The ML-estimated melting point T_m of ZnIrWO₆ equals 1204 K.